A fitted model's guesses for real and hypothetical materials

glassy SnO2–In2O3–SiO2 (66.3 mol% SnO2, 22.7 mol% In2O3, 11 mol% SiO2) was studied in ML-r2SCAN+rVV10 (remark: a learned potential made the glass), where its formation energy equals -1.87 eV/atom.
Within ML-r2SCAN, triclinic Rb8Al8O17 (space group P1) is found to have a bulk modulus of 60 GPa.
glassy Si0.51Ta0.42Al0.07O1.13N0.69 was studied in an ML model of a learned potential, where its density equals 5.04 g/cm³.
Within ML-r2SCAN, the (100) face of orthorhombic CaCO3 (space group P212121) is found to have an ionization energy of 6.37 eV.
Within ML-r2SCAN, glassy In2O3-SnO2-ZnO (molar ratio 43.9:31.7:24.5) (remark: a learned potential made the glass) is found to have a static dielectric constant of 15.7.
Within ML-r2SCAN+rVV10, a tantalum nitride (100) contact to titanium trisulfide monolayer is found to have a unrelaxed work of separation of 3.84 J/m².
glassy Sb14Se86 (at.%) was studied in ML-r2SCAN (remark: a learned potential made the glass), where its static dielectric constant equals 13.2.
The (10-14) face of rhombohedral InBO3 (space group R-3c) was studied in ML-r2SCAN, where its ionization energy equals 7.14 eV.
An In substitutional on Ge (InGe) in rhombohedral GeSc2Te4 (space group R3m) was studied in ML-r2SCAN+rVV10 with HSE06 band edges (remark: further charges may be stable), where its transition level above valence band (0/-1) equals 0.15 eV.
Within ML-r2SCAN+rVV10 with HSE06 band edges, Ni(111) on CaTiO3(001) (orthorhombic perovskite structure) is found to have an electron barrier of 0.29 eV.
monoclinic manganese antimonide (MnSb2) (space group P21/c) (temperature: 300) was studied in ML-r2SCAN+rVV10, where its mean lattice thermal conductivity with one isotope of each element at 300 K by the Boltzmann equation in r2SCAN equals 4.8 W/(m K).
the GaSb0.25As0.75/Al0.375Ga0.625As0.9375P0.0625 interface, (001) orientation, at the in-plane lattice constant of GaAs was studied in ML-HSE06 + SOC (remark: this method failed a lab check), where its hole barrier from the first layer into the second equals 0.63 eV.